Crystal; Symmetry; Case; Functional; Remark; Result
AgBr3HI3Te; R-3, rhombohedral; -; ML-r2SCAN+rVV10 shifted to the HSE06 gap; -; refractive index at 589 nm (across c) 3.15
C2F9ClFeAs3O3S; P-1; -; ML-r2SCAN+rVV10; -; distance to the next conduction band 0.09 eV
Al6CuSr2; Immm, orthorhombic; -; ML-r2SCAN; -; interband ε2 (2 eV) 24.7
Ni5Sm2Zn; Cmmm, orthorhombic; -; ML-r2SCAN; 4f moments left out; net magnetic moment 0.000 μB/atom
CaTaTcO6; P42nm; -; ML-r2SCAN+U; -; vibrational free energy (100 K) 64.6 meV/atom
indium(III) iodide (InI3); Cmcm, orthorhombic; at 300 K; ML-r2SCAN+rVV10; -; median free path (heat carriers) 12.3 nm
MnN5Y4; P4/nmm, tetragonal; -; ML-r2SCAN; -; absorption of a small sphere in water (400 to 700 nm) 11.8 μm²/μm³
BaRhP; P213; -; ML-r2SCAN; -; interband ε2 (0.5 eV) 30.5